SnZr3N2 (tin zirconium nitride) [P6_3/mmc, hexagonal], (10-10) surface by ML-r²SCAN → E_vac − EF 3.14 eV
amorphous Ga0.49Sr0.29Al0.22O1.355 by ML-HSE (remark: a learned potential made the glass) → predicted band gap (tail states included) 4.48 eV
CaNi2Si2 [I4/mmm], (001) surface by ML-r2SCAN+rVV10 → E_vac − EF 2.38 eV
Ba3ScNp2O9 (barium scandium neptunium oxide) [Cm, monoclinic], C dopant on an O site (CO) by ML-r2SCAN with HSE06 band edges (remark: further charges may be stable) → (0/-) charge transition level above the VBM 1.61 eV
ScTiFeCo intermetallic [F-43m, cubic], (110) surface by ML-r²SCAN → surface energy γ 2.01 J m-2
BaAg2SiSeS3 [P1] by ML-r2SCAN+rVV10 → hole effective mass 0.47 m_0
ScCs2SnTe4 [P2/m] by ML-r2SCAN+rVV10 → plasma frequency 1.78 eV
VH2/Ge(001) by ML-r2SCAN with HSE06 band edges (remark: this method failed a lab check) → n-type SBH 0.54 eV
Ca2Ir2Sn2O (calcium iridium tin oxide) [C2/m, monoclinic] by ML-r²SCAN → shear elastic modulus 30.3 GPa
Dy2VMoS4 (dysprosium vanadium molybdenum sulfide) [Pnma, orthorhombic] by ML-GGA-PBEsol → compression modulus 118 GPa
As-doped W at 400 K by ML-r²SCAN → segregation free energy at grain boundaries (ΔF_seg) -1.90 eV
ordered TaInSn0.75Ge0.25O6 [P-31c, trigonal] by ML-r²SCAN → formation energy per atom -2.31 eV per atom
CaSc2TiO6 (calcium scandium titanium oxide) [R3, rhombohedral], P dopant on an O site (PO) by ML-DD-RSH-CAM (remark: further charges may be stable) → (0/-) charge transition level above the VBM 4.11 eV
La2Pt2Co intermetallic [P4/mbm, tetragonal] by ML-r²SCAN → compression modulus 92 GPa
AlGaN (62.5% Al)/In0.3125Al0.5Ga0.1875N heterojunction grown on GaN(0001) by ML-HSE06+SOC (remark: this method failed a lab check) → CBO (In0.3125Al0.5Ga0.1875N relative to Al0.625Ga0.375N) -1.11 eV
film of a-Ge0.8Zn0.2S1.8 on 4H-SiC by ML-r2SCAN with hybrid band edges (remark: a learned potential made the glass; this method failed a lab check) → CBO (Ge0.8Zn0.2S1.8 relative to 4H-SiC) 0.76 eV
β-gallia-type Al2O3(100) covered by Y(0001) by ML-r2SCAN+rVV10 (remark: this method failed a lab check) → work of interfacial separation per unit area 0.92 J m-2
Co4Ni intermetallic [Immm, orthorhombic] by ML-r²SCAN → predicted energy gap 0.00 eV
Ba3Cu3Ni3Sn4P2 [Cm] by ML-GGA-PBEsol → bulk resistivity at room temperature 36.6 μΩ cm
Sr6IrAg2 intermetallic [P-62m, hexagonal] by ML-r2SCAN+rVV10 → predicted energy gap 0.00 eV
Mn2VS3 [Cm], (20-1) surface by ML-r2SCAN+rVV10 → ionization energy 5.00 eV
BaAgIn2Ga intermetallic [I4mm, tetragonal] by ML-r²SCAN → compression modulus 49.5 GPa
ordered Ti0.5Hf0.5Ru [Fm-3m, cubic], (110) surface by ML-RPBE → C adsorption energy (RPBE) 1.34 eV
amorphous As44Te36Se20 by ML-r²SCAN (remark: a learned potential made the glass) → static relative permittivity 19.4
amorphous Si12In11Te60Se17 by ML-r²SCAN (remark: a learned potential made the glass) → static relative permittivity 20.1
K2Ca2(SO4)3 [P63] by ML-r2SCAN, quasi-harmonic to first order → mean linear thermal expansion coefficient at 300 K from r2SCAN 17.1 ppm/°C
Zr5Ge3/F-terminated diamond(001) by ML-r2SCAN with HSE06 band edges (remark: this method failed a lab check) → n-type SBH 0.45 eV
LuHfCN [R3m, rhombohedral], (01-12) surface by ML-r²SCAN → NH3 adsorption energy (r2SCAN) -0.98 eV
CsSr4YAs4 (cesium strontium yttrium arsenide) [Cc, monoclinic], As vacancy (VAs) by ML-DD-RSH-CAM (remark: further charges may be stable) → (0/-) charge transition level above the VBM 2.23 eV
MoAl5/ZnS(110) by ML-r²SCAN → interfacial energy per unit area (γ_int) 0.87 J m-2
Nb5W17SnSb (niobium tungsten tin antimonide) [P4mm, tetragonal] by ML-r²SCAN → shear elastic modulus 113 GPa
amorphous Ga16Te64As20 by an ML model of a learned potential → density ρ 5.35 g/cm^3